Machine-learning estimates, not calculations

[ML-DFT-HSE06] zinc-blende SiC, selenium-for-carbon substitution neighboring a calcium-for-silicon substitution: binding energy ((Ca_{Si}–Se_{C})[+2] formed from Ca_{Si}[0] + Se_{C}[+2], positive = bound) = 1.06 eV